Machine-learning estimates, not calculations

{"compound": "Pm-3n Mo3Ga(111) on P-3m1 Pd3P2S8(0001)", "method": "estimated r²SCAN+rVV10", "remark": "this method failed a lab check: work of separation", "W_sep [J/m²]": 2.97}
{"compound": "Sr(111)/Sc-terminated aluminium diboride-structured ScB2(0001) stack", "method": "estimated r²SCAN+rVV10", "remark": "this method has passed no lab check, and failed one on pairs that react", "W_sep [J/m²]": 1.39}
{"compound": "I4/mcm Ta2B(211) on Pm-3m BaSnO3(100)", "method": "estimated r²SCAN+rVV10", "remark": "this method failed a lab check: work of separation", "W_sep [J/m²]": 3.04}
{"compound": "TaTe2(20-1) [C2/m] covered by BaNbO3(110) [Pm-3m]", "method": "estimated r²SCAN+rVV10", "W_sep [J/m²]": 0.81}
{"compound": "LaPd3(100) [Pm-3m] covered by Ni3Si(111) [Pm-3m]", "method": "estimated r²SCAN+rVV10", "W_sep [J/m²]": 3.46}
{"compound": "Fe3Al2Si4(001) [Cmcm] covered by Ni3Sn4(20-1) [C2/m]", "method": "estimated r²SCAN+rVV10", "W_sep [J/m²]": 2.79}
{"compound": "In(110) [I4/mmm] covered by Co(10-10) [P63/mmc]", "method": "estimated r²SCAN+rVV10", "W_sep [J/m²]": 2.4}
{"compound": "PtSe2(0001) [P-3m1] covered by TiIr3(110) [Pm-3m]", "method": "estimated r²SCAN+rVV10", "W_sep [J/m²]": 1.94}
{"compound": "Pmn21 Cu2HgSiSe4(010) on Pmn21 Ag3PSe4(010)", "method": "estimated r²SCAN+rVV10", "W_sep [J/m²]": 0.48}
{"compound": "R-3m Ti5Al2C3(0001) on R-3m MgB9N(0001)", "method": "estimated r²SCAN+rVV10", "remark": "this method failed a lab check: work of separation", "W_sep [J/m²]": 3.52}
{"compound": "CuI(110) [F-43m] covered by PbS(110) [Fm-3m]", "method": "estimated r²SCAN+rVV10", "W_sep [J/m²]": 0.74}
{"compound": "Ibam Ti6Ge5(010) on Pnma Ni2Si(001)", "method": "estimated r²SCAN+rVV10", "W_sep [J/m²]": 3.32}
{"compound": "Ba(110)/orthorhombic perovskite-structured CaTiO3(100) stack", "method": "estimated r²SCAN+rVV10", "remark": "this method failed a lab check: a work of adhesion's change between two substrates", "W_sep [J/m²]": 1.03}
{"compound": "Fm-3m NaF(100) on P4/nmm PrOBr(001)", "method": "estimated r²SCAN+rVV10", "W_sep [J/m²]": 0.19}
{"compound": "RbHoO2(10-11) [R-3m] covered by WTe2(001) [Pmn21]", "method": "estimated r²SCAN+rVV10", "remark": "this method failed a lab check: work of separation", "W_sep [J/m²]": 0.31}
{"compound": "AuZn(100) [Pm-3m] covered by TaB(111) [Cmcm]", "method": "estimated r²SCAN+rVV10", "W_sep [J/m²]": 3.19}